These calculated values have been blurred a little, so none is exact.

The table lists the approximate r²SCAN (VASP, relaxed) segregation energy relative to the bulk for the Al-for-Si substitution at plane 3, site 1 (4-fold coordinated by Si) in a-Ni<sub>0.50</sub>Si<sub>0.50</sub>-on-Si contact sample 1 as -0.9 eV.
Applied to manganese in iridium at 850 K, approximate DFT-r2SCAN gives the free energy of grain boundary segregation as about -0.10 eV.
Note on the (V<sub>N</sub>–S<sub>N</sub>) defect complex in c-BN (remark: S_N–v_N(0) can rearrange into a lower defect; S_N–v_N can rearrange into a lower defect; v_N can rearrange into a lower defect): complex binding energy (neutral defects, isolated defects minus complex) with approximate DFT-HSE06 is about 3.21 eV.
Density functional theory with approximate r²SCAN with HSE06 band edges puts the barrier height Φ<sub>Bn</sub> for an Os/AlGaN<sub>2</sub>(0001) Schottky contact (remark: this method failed its lab check) at about 2.5 eV.
The approximate DFT-HSE06 result for the complex binding energy (E<sub>F</sub> at the CBM, isolated defects minus complex) of the (Sn<sub>In</sub>–Hf<sub>In</sub>) defect complex in cubic In<sub>2</sub>O<sub>3</sub> is about -0.38 eV.
Turning to As_Si in the film at the a-Ti<sub>0.50</sub>Si<sub>0.50</sub>/Si interface (sample 1, site 9, neighbors: 6 Ti, 3 Si), the approximate r²SCAN (Ansatz, unrelaxed, k points: 4) segregation energy relative to the bulk amounts to about -0.62 eV.
Density functional theory with approximate HSE06 + SOC puts the ΔSBH for electrons for Si-site P at the junction of amorphous Ti<sub>0.50</sub>(Si,Ge)0.50 with Si<sub>0.5</sub>Ge<sub>0.5</sub> (sample no. 15, layer 1, site no. 1, local environment: 3 Ge, 1 Si) at about -0.35 eV.
If approximate r²SCAN with HSE06 band edges is used for an IrTe<sub>2</sub>/AlGaN<sub>2</sub>(0001) Schottky contact (remark: this method failed its lab check), the resulting barrier height Φ<sub>Bn</sub> is 1.39 eV.
Approximate DFT-r2SCAN puts the highest saddle-point energy for solute jumps for Zr migration by the vacancy mechanism in InP (F-43m, zinc-blende, on In's site, paired with a vacancy of In, charge -2) at 0.93 eV.
For reference, the approximate DFT-HSE06 (0/2+) defect level below the bottom of the conduction band for the (H<sub>i</sub>–F<sub>O</sub>) defect complex in sinoite (Si<sub>2</sub>N<sub>2</sub>O) (remark: the host may rearrange around F_O–H_i(0)) is about 4.58 eV.
[approximate DFT-HSE06] The migration energy for two-dimensional diffusion in the (0 0 1) plane for Ti migration by the interstitial mechanism in BN (P63/mmc, hexagonal, charge +2, unpaired electrons: 2) is 0.7 eV.
The table lists the approximate r²SCAN+rVV10 with HSE06 band edges valence band discontinuity ΔE<sub>v</sub> (positive if higher in the film) for P63/mmc BaNiO3(10-10) on P-3m1 SrMg2Sb2(0001) as about -2.44 eV.
The entry for an YGe/BeTe(001) Schottky contact (remark: this method failed its lab check) records the approximate r²SCAN with HSE06 band edges barrier height Φ<sub>Bp</sub> as 0.48 eV.
The short answer is that the approximate DFT-r2SCAN ΔE<sub>seg</sub> (In<sub>0.5</sub>Ga<sub>0.5</sub>As bulk → interface) for the In<sub>0.5</sub>Al<sub>0.5</sub>As/In<sub>0.5</sub>Ga<sub>0.5</sub>As(001) heterojunction with an interfacial F interstitial (1.44×10¹⁴ cm⁻²) is about -0.72 eV.
Question: For GaAs0.875Sb0.125/In0.5Al0.5As on InP(001), what is the valence band discontinuity ΔE<sub>v</sub> (positive if higher in the first layer) in approximate HSE06 + SOC? Answer: about 0.68 eV.
Approximate DFT-HSE06 | the (V<sub>P</sub>–V<sub>Ga</sub>) defect complex in zinc-blende GaP (F-43m, No. 216) | metastable (-/0) defect level below the bottom of the conduction band | 1.57 eV
The approximate r²SCAN+rVV10 with HSE06 band edges number for the conduction band discontinuity ΔE<sub>c</sub> (positive if higher in the film) of orthorhombic LaFeO<sub>3</sub>(100) covered by tetragonal TmOI(001) (remark: 4f levels left out) is about 0.4 eV.
At the approximate DFT-r2SCAN level, the unrelaxed W<sub>ad</sub> for a BePd/amorphous ZrO<sub>2</sub> stack (remark: a learned potential made the glass) is 2.37 J m⁻².
